Properties predicted by machine learning for known or invented materials (not simulated directly)

crystal & space group & case & functional & remark & result \\
\hline
triclinic CdGa$_{2}$TeO$_{3}$ & P1 & Sm-for-Cd substitution, in the growth that favours it most & ML-r²SCAN+rVV10 with HSE06 band edges & further charges may be stable & midgap formation energy 1.10 eV \\
monoclinic Na$_{4}$WSe$_{4}$S & P2$_{1}$ & N-for-S substitution, in the growth that favours it most & ML-r²SCAN+rVV10 with HSE06 band edges & further charges may be stable & midgap formation energy 2.33 eV \\
monoclinic VSbO$_{5}$ & P2$_{1}$ & H in an interstitial position & an ML model of the study of a defect (r²SCAN, against HSE06's band edges) & further charges may be stable & energy of formation of the defect with the Fermi energy at the gap centre, in the growth limit that favours it -0.64 eV \\
Sb2O5 & Cc & Ti on Sb's site, in the growth that favours it most & ML-r²SCAN with HSE06 band edges & further charges may be stable & midgap formation energy 1.70 eV \\
tetragonal BaBeTe$_{2}$ & I$\bar{4}$2d & Te interstitial, in the growth that favours it most & ML-r²SCAN+rVV10 with HSE06 band edges & further charges may be stable & midgap formation energy 1.59 eV \\
orthorhombic KNaTe & Pnma & N-for-Te substitution, in the growth that favours it most & ML-r²SCAN+rVV10 with HSE06 band edges & further charges may be stable & midgap formation energy 2.85 eV \\
monoclinic magnesium diphosphate & P2$_{1}$/c & Mg interstitial, in the growth that favours it most & ML-r²SCAN with HSE06 band edges & further charges may be stable & midgap formation energy 3.05 eV \\
tetragonal Ca$_{3}$TiSi$_{4}$S$_{15}$ & I4/mcm & Nb-for-Ti substitution, in the growth that favours it most & ML-r²SCAN+rVV10 with HSE06 band edges & further charges may be stable & midgap formation energy 0.83 eV \\
monoclinic Tl$_{2}$CuPd$_{3}$O$_{6}$ & P2/c & Pd interstitial, in the growth that favours it most & ML-r²SCAN with HSE06 band edges & further charges may be stable & midgap formation energy 2.12 eV \\
ZnSb2O6 & P42/mnm & interstitial Cu, in the growth that favours it most & ML-r²SCAN with HSE06 band edges & further charges may be stable & midgap formation energy 0.60 eV \\
tetragonal CsDyS$_{4}$ & P4/nbm & O-for-S substitution, in the growth that favours it most & ML-r²SCAN+rVV10 with HSE06 band edges & further charges may be stable & midgap formation energy 1.66 eV \\
cubic barium fluoride & Fm$\bar{3}$m & K-for-Ba substitution, in the growth that favours it most & ML-r²SCAN with HSE06 band edges & further charges may be stable & midgap formation energy -1.50 eV \\